We used a machine-learned model to estimate what the named method would give for every value below; these are not calculations or measurements. Some random noise has been added.

Entry for the Ni interstitial at the interface that Si(110) forms with Ga (α-gallium) (remark: an idealized interface): surrogate DFT-r2SCAN dopant segregation energy (best interface site relative to the semiconductor interior, negative if the interface is preferred) = -1.4 eV.
Our surrogate DFT-r2SCAN estimate of the segregation energy (negative when the best interface site is more stable than a site inside the semiconductor) for N at an interstitial site at the junction of WGe₂ and Si(110) (remark: an idealized interface) is about -1.2 eV.
Method: surrogate DFT-r2SCAN; property: interface segregation energy (referenced to the dopant inside the semiconductor, negative if the best interface site attracts it); structure: In substituting for Si sitting between the CuAl film and the Si(111) surface (remark: an idealized interface); value: -1.6 eV.
The predicted segregation energy (dopant energy at the best interface site minus that inside the semiconductor) for Be on the Si sublattice at the boundary between Si(110) and a film of TiIr (remark: an idealized interface), using surrogate DFT-r2SCAN, is -1.81 eV.
For reference, the surrogate DFT-r2SCAN interface segregation energy for Be on the Si sublattice at the boundary between SiGe(100) and a film of Pt₃Si (remark: an idealized interface) is -1.21 eV.
Question: For the ScTaO₄/Si(100) interface with one Al atom in an interstitial position (remark: an idealized interface; a learned potential made the glass), what is the dopant segregation energy (best interface site relative to the semiconductor interior, negative if the interface is preferred) in surrogate DFT-r2SCAN? Answer: about -2.1 eV.
Surrogate DFT-r2SCAN segregation energy per atom (most stable interface position minus a position inside the semiconductor) for LaGe on SiGe(100) with the Fe_i defect at the interface (remark: an idealized interface): about -1.4 eV.
For reference, the surrogate DFT-r2SCAN bulk-to-interface segregation energy for substitutional In on the Si site located at the Si(111)/NiGe (MnP type) boundary (remark: an idealized interface) is about -1.0 eV.
Surrogate DFT-r2SCAN predicts the interfacial segregation energy (energy at the preferred interface site, taking the semiconductor interior as zero) for a single Pd interstitial located at the SiGe(100)/Ta₂Si boundary (remark: an idealized interface) to be about -1.9 eV.
The surrogate DFT-r2SCAN number for the segregation energy per atom (most stable interface position minus a position inside the semiconductor) of an interface between VPt₂ (relaxed from COD 1538092) and Si(110) containing a substitutional Ga atom (remark: an idealized interface) is -1.12 eV.
In the case of the HfTiO₄/Si(100) heterointerface hosting interstitial Nb (remark: an idealized interface; a learned potential made the glass), the interfacial segregation energy (energy at the preferred interface site, taking the semiconductor interior as zero) from surrogate DFT-r2SCAN is 0.1 eV.
